Estimated by a model fitted to DFT

ML-r2SCAN+rVV10 run on film of R3̄m bismuth selenide (0001) on I4₁/amd lutetium orthovanadate (100) finished: work of separation = 0.28 J/m²
ML-r2SCAN+rVV10 run on film of Pnma chrome carbide (100) on I4/mmm titanium hydride (101) finished: work of separation = 3.4 J/m²
ML-r2SCAN+rVV10 run on vanadium(110) deposited on Zr-terminated strontium zirconate (010) (remark: this method failed a lab check: a work of adhesion's change between two substrates) finished: work of separation = 2.1 J/m²
ML-r2SCAN+rVV10 run on film of I4/mcm pentamolybdenum trisilicide (110) on P6₃/mmc erbium(0001) finished: work of separation = 3.62 J/m²
ML-r2SCAN+rVV10 run on film of Fm3̄m copper(111) on Cmce phosphorus(010) (remark: this method failed a lab check: work of separation) finished: work of separation = 1.51 J/m²
ML-r2SCAN+rVV10 run on film of Pm3̄m TbHg(111) on R3̄m arsenic(0001) finished: work of separation = 1.99 J/m²
ML-r2SCAN+rVV10 run on film of I4/mcm titanium diantimonide (112) on P3̄m1 titanium diselenide (0001) finished: work of separation = 0.56 J/m²
ML-r2SCAN+rVV10 run on film of P6₃/mmc Ta₂AlC(0001) on C2/m niobium ditelluride (201̄) finished: work of separation = 2.04 J/m²